Predictions of a model fitted to DFT for known or invented materials (not first-principles results).

formula  space group  theory  predicted bandgap energy [eV]
CuNiAsPO7  P1  ML-GW (G0W0@r2SCAN)  2.41
Cs2LaSc6O3I15  P-31c, No. 163  ML-HSE06  1.32
BaNaLiCaS3O12  P-1  ML-HSE06  7.79
Sr3Ca2Al4O11  P1, No. 1  ML-HSE06  5.33